A fitted model's guesses for real and hypothetical materials (not simulated directly).

ZrTi2Mo (P4/mmm) by ML-r2SCAN -> spectral width of the indefinite-permittivity range 0.00 eV
Al2RhSe5 (C222) by ML-r²SCAN+rVV10 -> spectral width of the indefinite-permittivity range 0.20 eV
Ru2CuSn (Pm) by ML-r2SCAN -> spectral width of the indefinite-permittivity range 0.00 eV
Ca2La5Zn5Pd12 (C2) by ML-r2SCAN -> spectral width of the indefinite-permittivity range 0.00 eV
BaSr2Si9 (I4/mmm) by ML-r2SCAN -> spectral width of the indefinite-permittivity range 0.11 eV
Hf2ZrO (P63/mmc) by ML-r2SCAN -> spectral width of the indefinite-permittivity range 0.00 eV
Pt2PdGe (Fmmm) by ML-r2SCAN -> spectral width of the indefinite-permittivity range 0.00 eV
Ta3Au3Ga (P63/m) by ML-r2SCAN -> spectral width of the indefinite-permittivity range 0.00 eV
BaCu2F7 (Cmmm) by ML-r2SCAN -> spectral width of the indefinite-permittivity range 0.70 eV
Ca2CuSi2 (C2/m) by ML-r2SCAN -> spectral width of the indefinite-permittivity range 0.11 eV
Ta4Ru3 (R-3m) by ML-r2SCAN -> spectral width of the indefinite-permittivity range 0.00 eV
Y6In2Ga6Rh3 (C2/m) by ML-r2SCAN -> spectral width of the indefinite-permittivity range 0.00 eV
MgNi7 (P-6m2) by ML-r2SCAN -> spectral width of the indefinite-permittivity range 0.00 eV
LaAu3 (Pmmn) by ML-r2SCAN -> spectral width of the indefinite-permittivity range 0.00 eV
Al3CoNiIrPd (Pm) by ML-r2SCAN -> spectral width of the indefinite-permittivity range 0.00 eV
Zr10Cu3N14 (C222) by ML-r2SCAN -> spectral width of the indefinite-permittivity range 0.16 eV
Mg3Rh4Sc2 (C2/m) by ML-r2SCAN -> spectral width of the indefinite-permittivity range 0.00 eV
Sr3Mn2 (R-3c) by ML-r2SCAN -> spectral width of the indefinite-permittivity range 0.00 eV
FeMgSb (P21/c) by ML-r2SCAN -> spectral width of the indefinite-permittivity range 0.00 eV
SrPd7Bi2As2 (C2/m) by ML-r2SCAN -> spectral width of the indefinite-permittivity range 0.00 eV
Mn6Cu5As (Immm) by ML-r2SCAN -> spectral width of the indefinite-permittivity range 0.00 eV
Ba2Pt4Zn3Au (P-4m2) by ML-r2SCAN -> spectral width of the indefinite-permittivity range 0.00 eV
Y2Cu4GaGe3 (C2/m) by ML-r2SCAN -> spectral width of the indefinite-permittivity range 0.00 eV
Ti5Cr4InNiOs (R3m) by ML-r2SCAN -> spectral width of the indefinite-permittivity range 0.00 eV